Estimates for ideal, clean interfaces

[ML-r2SCAN+rVV10] Fddd TiSi2(010) on P63/mmc Co(0001): W_sep = 3.95 J/m²
[ML-r2SCAN+rVV10] Sr(111) on RhSi(001) (FeSi structure) (remark: this method has passed no lab check, and failed one on pairs that react): W_sep = 1.97 J/m²
[ML-r2SCAN+rVV10] hcp Os(0001) grown on cubic LuRh₂(100): W_sep = 4.28 J/m²
[ML-r2SCAN+rVV10] orthorhombic Ag₃Sn(100) grown on hcp Tl(101̄1): W_sep = 1.18 J/m²
[ML-r2SCAN+rVV10] orthorhombic Mo₂C(010) grown on tetragonal AgAlSe₂(101) (remark: this method failed a lab check: work of separation): W_sep = 2.18 J/m²
[ML-r2SCAN+rVV10] hexagonal HfB₂(0001) grown on cubic TaN(100): W_sep = 4.12 J/m²
[ML-r2SCAN+rVV10] γ′-Cu₃Al(100) grown on olivine-type Ca₂GeO₄(100) (remark: this method failed a lab check: work of separation): W_sep = 0.84 J/m²
[ML-r2SCAN+rVV10] orthorhombic VB(010) grown on orthorhombic CaTi₂O₄(021): W_sep = 4.02 J/m²
[ML-r2SCAN+rVV10] cubic TbHg(111) grown on trigonal Pr₂O₂Se(0001) (remark: this method failed a lab check: work of separation): W_sep = 1.61 J/m²
[ML-r2SCAN+rVV10] hexagonal Ti(101̄1) grown on tetragonal Ti₂N(110): W_sep = 4.33 J/m²
[ML-r2SCAN+rVV10] AuCu3-type TmIn₃(100) grown on tetragonal Ba₄As₂O(001) (remark: this method failed a lab check: work of separation): W_sep = 0.99 J/m²
[ML-r2SCAN+rVV10] Pm-3m Ni3Si(111) on Pm-3m ScPd3(111): W_sep = 3.61 J/m²